Learned estimates of DFT results for known or invented materials (not first-principles results):

When W₅PdMo₄V₈ (space group Immm) is calculated with ML-r2SCAN, the bare Drude plasma energy is 4.72 eV.